Estimates from a network trained on simulations (not first-principles results):

We ran ML-r2SCAN + SOC on ordered Cs0.3K0.5Rb0.2NO3 in R3m and found that its conduction-band spin splitting is 0.0 meV.
When K4Li2TaAsO8 in P321 is calculated with ML-r2SCAN + SOC, the conduction-band spin splitting is 0.0 meV.
We ran ML-r2SCAN + SOC on BaCa2PbI8 in Pmmm and found that its conduction-band spin splitting is 0.0 meV.
When K3Sb13S21 in Cm is calculated with ML-r2SCAN + SOC, the conduction-band spin splitting is 20.2 meV.
We ran ML-r2SCAN + SOC on Sr3Al2O5F2 in R3m and found that its conduction-band spin splitting is 0.0 meV.
When Sr3Ge2O7 in Ima2 is calculated with ML-r2SCAN + SOC, the conduction-band spin splitting is 0.0 meV.
We ran ML-r2SCAN + SOC on RbLi2TlS2O8 in P212121 and found that its conduction-band spin splitting is 21.2 meV.
We ran ML-r2SCAN + SOC on KSb(IO3)4 in C2 and found that its conduction-band spin splitting is 34.7 meV.
When C10H15NO in P21 is calculated with ML-r2SCAN + SOC, the conduction-band spin splitting is 0.0 meV.
When ordered K0.5Li0.5Te0.5Se1.5 in P21/m is calculated with ML-r2SCAN + SOC, the conduction-band spin splitting is 0.0 meV.
We ran ML-r2SCAN + SOC on C19H10BrNO4 in Cc and found that its conduction-band spin splitting is 0.0 meV.
When Ba3PdAl10O20 in C2/m is calculated with ML-r2SCAN + SOC, the conduction-band spin splitting is 0.0 meV.
We ran ML-r2SCAN + SOC on Sc3PSe6 in Cmc21 and found that its conduction-band spin splitting is 0.2 meV.
We ran ML-r2SCAN + SOC on ordered Rb0.5Cs0.5NO3 in C2/c and found that its conduction-band spin splitting is 0.0 meV.
When FrBiSe2 in R-3m is calculated with ML-r2SCAN + SOC, the conduction-band spin splitting is 0.0 meV.
When Zn2(TaO4)(OH) in Pnnm is calculated with ML-r2SCAN + SOC, the conduction-band spin splitting is 0.0 meV.